Surrogate-model predictions

hexagonal TaB$_{2}$(0001) grown on monoclinic BiVO$_{4}$(11-1) by ML-estimated r²SCAN+rVV10 (remark: this method failed a lab check: work of separation) -> work of separation 2.4 J/m²
Pnna BiTaO4(010) on Cmce BaSiN2(010) by ML-estimated r²SCAN+rVV10 -> work of separation 0.6 J/m²
hexagonal ScTe(10-10) grown on cubic FeCo(110) by ML-estimated r²SCAN+rVV10 -> work of separation 1.5 J/m²
rhombohedral KPrO$_{2}$(0001) grown on cubic GaN(110) by ML-estimated r²SCAN+rVV10 -> work of separation 0.6 J/m²
tetragonal AgAlS$_{2}$(101) grown on cubic BaSnO$_{3}$(100) by ML-estimated r²SCAN+rVV10 -> work of separation 1.5 J/m²
fcc Pt(111) grown on pyrochlore Lu$_{2}$Sn$_{2}$O$_{7}$(110) by ML-estimated r²SCAN+rVV10 (remark: this method failed a lab check: work of separation) -> work of separation 1.3 J/m²
TiSi$_{2}$(010) [Cmcm] grown on monoclinic TaSb$_{2}$(20-1) by ML-estimated r²SCAN+rVV10 -> work of separation 2.1 J/m²
rhombohedral HgIn(11-20) grown on rhombohedral CaMgC$_{2}$O$_{6}$(10-14) by ML-estimated r²SCAN+rVV10 (remark: this method failed a lab check: work of separation) -> work of separation 0.4 J/m²
cubic PtAl(110) grown on zinc-blende AlSb(110) by ML-estimated r²SCAN+rVV10 (remark: this method failed a lab check: work of separation) -> work of separation 1.8 J/m²
P63/mmc Ti2GaC(0001) on Immm Na2PtO2(011) by ML-estimated r²SCAN+rVV10 (remark: this method failed a lab check: work of separation) -> work of separation 2.4 J/m²
Ccce AuSn4(010) on F-43m Li2AgSb(100) by ML-estimated r²SCAN+rVV10 (remark: this method failed a lab check: work of separation) -> work of separation 1.1 J/m²
orthorhombic AuSn$_{4}$(010) grown on monoclinic HfO$_{2}$(11-1) by ML-estimated r²SCAN+rVV10 (remark: this method failed a lab check: work of separation) -> work of separation 0.6 J/m²
tetragonal CdSiAs$_{2}$(110) grown on tetragonal Cu$_{2}$ZnGeSe$_{4}$(101) by ML-estimated r²SCAN+rVV10 -> work of separation 0.7 J/m²
hexagonal Ti(10-10) grown on fcc Pb(111) by ML-estimated r²SCAN+rVV10 -> work of separation 2.4 J/m²
Fm-3m NiSi2(110) on R3c BiFeO3(11-20) by ML-estimated r²SCAN+rVV10 (remark: this method failed a lab check: work of separation) -> work of separation 2.1 J/m²
Pm-3m SmRh(100) on P41212 Ti5Si4(001) by ML-estimated r²SCAN+rVV10 -> work of separation 4.6 J/m²